1. GaGeSbSe in P3m1: ML-HSE06 predicted VBM–CBM gap 0.7 eV
2. CsLiGeTe3 in P4cc: ML-HSE06 predicted VBM–CBM gap 1.3 eV